Calculated results with some random noise added

With approximate HSE06, we obtain for interstitial H next to an empty C lattice site in zinc-blende SiC an energy lowering upon pairing, v_C(+2) + H_i(-1) → v_C–H_i(+1) of 2.05 eV. Calculations on the 1NN complex of Hf occupying one Al site with the F_O substitutional defect in alpha-Al2O3 in R-3c with approximate HSE06 yield an energy released by the reaction F_O(+1) + Hf_Al(0) → F_O–Hf_Al(+1) of 0.09 eV.